Surrogate-model predictions (not calculations):

ML-r²SCAN+rVV10 with HSE06 band edges run on MgCu₂SiTe₃S in Cm, Li-for-Mg substitution (LiMg), under the most favorable growth conditions for the defect (remark: further charges may be stable) finished: defect formation energy with EF halfway between the VBM and CBM = -0.31 eV
an ML model of a dielectric-dependent hybrid + spin-orbit coupling run on junction between β-Al₀.₂₅In₀.₂₅Ga₁.₅O₃ and β-In₀.₅Al₁.₅O₃ on β-In₀.₂₅Ga₁.₇₅O₃(010) (remark: this method failed a lab check) finished: band offset VBM(β-Al₀.₂₅In₀.₂₅Ga₁.₅O₃) − VBM(β-Al₁.₅In₀.₅O₃) = 0.25 eV